Formula & Space group & Case & Theory & Remark & Result \\
\hline
Ra2PbBi2F & P42/mcm & (211) surface & ML-r²SCAN+rVV10 & - & specific surface energy 0.50 J m⁻² \\
InP(001) contacted by Ni$_{5}$Ga$_{3}$ & - & - & ML-r²SCAN with HSE06 band edges & this method failed a lab check & Φ$_{Bn}$ 0.40 eV \\
(0001)-oriented Ca$_{4}$O surface & R-3m, No. 166 & - & ML-r2SCAN meta-GGA & - & specific surface energy 0.53 J m⁻² \\
Y2SiInN & P4/mmm & - & ML-r2SCAN meta-GGA & - & ω$_{p}$ 4.30 eV \\
ZnP$_{2}$ & P4$_{3}$2$_{1}$2, No. 96 & V$_{\mathrm{P}}$ & ML-HSE06 hybrid DFT & further charges may be stable & (+/0) thermodynamic transition level above the valence band edge 0.92 eV \\
SiAs$_{4}$S$_{8}$ & F-43m, No. 216 & - & ML-HSE06 hybrid DFT & - & predicted band-gap energy 1.48 eV \\
Ag(111)/Si-ended La$_{2}$SiO$_{5}$(010) interface & - & - & ML-r²SCAN+rVV10 & this method failed a lab check & W$_{sep}$ 0.64 J m⁻² \\
Mn$_{2}$Rh$_{3}$Bi & P4/nmm, No. 129 & - & ML-r2SCAN meta-GGA & - & ω$_{p}$ 3.57 eV \\
Im-3m Fe(110) grown on Pmc2$_{1}$ AlInN$_{2}$(100) [wurtzite (11-20)], lattice match 3 & - & - & ML-r²SCAN+rVV10 & this method failed a lab check & W$_{sep}$ 2.74 J m⁻² \\
CsNaLiSb & Pmn2$_{1}$, No. 31 & - & ML-r²SCAN+rVV10 & - & formation energy from the elements -0.59 eV atom⁻¹ \\
HfTi$_{3}$O$_{8}$ & Pc, No. 7 & - & ML-HSE06 hybrid DFT & - & electronic part of the relative permittivity (ε$_{el}$) 5.45 \\
B$_{6}$N$_{5}$ & P2$_{1}$/c, No. 14 & nitrogen vacancy hopping, path: the easiest & ML-r²SCAN on a learned potential's paths & - & migration energy 3.17 eV \\
PbHf$_{x}$Ge$_{1-x}$O$_{3}$ (x = 0.5)/Sr$_{0.5}$Pb$_{0.5}$Hf$_{0.5}$Ti$_{0.5}$O$_{3}$ heterojunction grown on LaScO$_{3}$(001) & - & - & an ML model of a dielectric-dependent hybrid with spin–orbit coupling & this method failed a lab check & barrier height for electrons going from PbHf$_{0.5}$Ge$_{0.5}$O$_{3}$ to Sr$_{0.5}$Pb$_{0.5}$Hf$_{0.5}$Ti$_{0.5}$O$_{3}$ 0.26 eV \\
AgTaO3/NaNbO3 on CaZrO3(001) & - & - & an ML model of a dielectric-dependent hybrid with spin–orbit coupling & this method failed a lab check & barrier height for holes going from AgTaO$_{3}$ to NaNbO$_{3}$ 0.45 eV \\
Ba$_{3}$Ni$_{2}$C$_{6}$ & R-3m, No. 166 & - & ML-r²SCAN+rVV10 & - & predicted band-gap energy 0.00 eV \\
BeAl$_{2}$Po$_{4}$ & Amm2, No. 38 & N$_{\mathrm{Al}}$ & ML-r²SCAN with HSE06 band edges & further charges may be stable & acceptor ionization energy (0/−) 0.42 eV \\
C$_{2}$H$_{10}$CrN$_{2}$O$_{4}$ & P2$_{1}$2$_{1}$2$_{1}$, No. 19 & - & ML-r²SCAN+U+rVV10 & - & formation energy from the elements -0.73 eV atom⁻¹ \\
Ti2Al & P63/mmc & (11-20) surface & ML-r2SCAN meta-GGA & - & vacuum work function 4.42 eV \\
HfOs in contact with Al$_{2}$O$_{3}$ & - & - & ML-r2SCAN meta-GGA & a learned potential made the glass & work of separation with slabs frozen at the interface geometry 3.28 J m⁻² \\
amorphous Si82Ti13Y5 oxide & - & - & ML-r²SCAN+rVV10 & a learned potential made the glass & energy of formation -3.05 eV atom⁻¹ \\
Al31BO48 & R3 & - & ML-HSE06 hybrid DFT & - & predicted band-gap energy 7.50 eV \\
BaHf$_{x}$Ti$_{1-x}$O$_{3}$ (x = 0.25)/La$_{x}$Bi$_{1-x}$LuO$_{3}$ (x = 0.5) heterojunction grown on LaInO$_{3}$(001) & - & - & an ML model of a dielectric-dependent hybrid with spin–orbit coupling & this method failed a lab check & barrier height for holes going from BaHf$_{0.25}$Ti$_{0.75}$O$_{3}$ to La$_{0.5}$Bi$_{0.5}$LuO$_{3}$ -0.85 eV \\
Te$_{7}$As & P2$_{1}$, No. 4 & - & ML-r2SCAN meta-GGA & - & room-temperature resistivity 90 micro-ohm cm \\
RaAg$_{2}$O$_{2}$ & I4$_{1}$/amd, No. 141 & - & ML-r²SCAN+rVV10 & - & formation energy from the elements -1.23 eV atom⁻¹ \\